Surrogate-model predictions

When the 0 state of Ni on the Si site paired with a Si vacancy in 4H-SiC is calculated with ML-HSE06, the activation energy for migration is 4.51 eV.